Properties predicted by machine learning for materials that may not exist (not calculations)

With an ML model of a dielectric-dependent hybrid+SOC, we obtain for the junction between LaScO3 and KxNa1−xNbO3 (x = 0.5) on a (001) PrScO3 substrate (remark: this method failed a lab check) a conduction band offset E_c(K0.5Na0.5NbO3) − E_c(LaScO3) of -3.10 eV.
Calculations on GdHI2 (P-3c1) with ML-r2SCAN+rVV10 yield a predicted energy gap of 2.63 eV.
With ML-r2SCAN with HSE06 band edges, we obtain for a film of PdCu on BP(001) (remark: this method failed a lab check) an electron Schottky barrier of 1.31 eV.
Calculations on La4SnTe2Se (P2/m) with ML-HSE yield a predicted energy gap of 0.00 eV.
With ML-r²SCAN, we obtain for PaTaV4In2O16 (Cc) a B_0 of 82 GPa.
With ML-r2SCAN+rVV10 with HSE06 band edges, we obtain for Ca2N/SnS2 monolayer (remark: this method failed a lab check) an electron Schottky barrier of 0.14 eV.
Calculations on Mg5V3O12F (P6_3/m) with ML-r²SCAN yield an effective hole mass of 8.9 m₀.
With ML-r²SCAN, we obtain for MgIn2F4 (Cc) (at 300 K) a lattice thermal conductivity κ_l in the absence of isotopic disorder of 0.95 W/m·K.